Al₂Se₃ (Cc, #9), point defect N_Se, growth conditions giving the lowest defect formation energy by ML-r2SCAN with HSE06 band edges (remark: further charges may be stable) => ΔHf (EF = E_VBM + Eg/2) 0.94 eV
BaSb2O6 (P-31m), Si on Sb's site by ML-r2SCAN with HSE06 band edges (remark: further charges may be stable) => (0/-1) thermodynamic transition level above the valence band edge 2.23 eV
Ba4Co3Si5 (P-6m2) by ML-r²SCAN => bulk modulus B0 54 GPa
rock-salt NaH(100)/orthorhombic MgB₇(010) interface by ML-r2SCAN+rVV10 with HSE06 band edges => VBO (NaH relative to MgB₇) -1.78 eV
crystalline Hf3AlN4 on amorphous SiO2 by ML-r²SCAN (remark: a learned potential made the glass; this method failed a lab check) => effective gate work function φm,eff 4.40 eV
double-layer MnNiS₄ by ML-r2SCAN+rVV10 (remark: this method failed a lab check) => interfacial work of separation 0.405 J/m²
Sc(NH3)2Br3 (P-1), Sc migration by the interstitial mechanism, charge: 2, path: the easiest by ML-r2SCAN on a learned potential's paths => migration barrier 1.32 eV
amorphous Sr56Ti30La14 oxide by ML-r2SCAN+rVV10 (remark: a learned potential made the glass) => E_form -3.34 eV per atom
Ca(111) on BeAl2O4(101) (olivine structure) by ML-r2SCAN+rVV10 (remark: this method failed a lab check) => ideal work of separation (W_sep) 1.58 J/m²
LaCu₆ (C2/m, #12), (2 0 1) surface plane by an ML model of the study of adsorption in HSE06 (starting from r2SCAN's structures) => DFT-HSE06 adsorption energy of atomic oxygen -1.37 eV
Y₄Cu₂O₇ (C2/m, #12), point defect V_Cu by an ML model of the study of a defect (r2SCAN, against HSE06's band edges, with one trapped carrier's self-interaction removed) (remark: further charges may be stable) => defect formation enthalpy at mid-gap EF under the growth conditions most favourable to the defect 0.14 eV
Si₀.₅₃Al₀.₃₆Li₀.₁₁O₁.₆₅₅ glass by ML-r2SCAN+rVV10 (remark: a learned potential made the glass) => density 2.45 g/cm3
S₉Sb₄₂Se₂₁Te₂₈ glass by ML-r²SCAN (remark: a learned potential made the glass) => static dielectric constant ε0 38.5
Cu₃PH₄ (Pmn2₁, #31), point defect Hᵢ by ML-HSE06 (remark: further charges may be stable) => (0/-1) thermodynamic transition level above the valence band edge 1.08 eV
B2 ErMg(110) contact on rock-salt MgO(100) by ML-r2SCAN+rVV10 with HSE06 band edges (remark: this method failed a lab check; 4f levels left out) => n-type SBH 1.90 eV
H₂Si₄C₄O (R3̄m, #166), at a temperature of 300 K by ML-r²SCAN => isotopically pure κph 78 W/m-K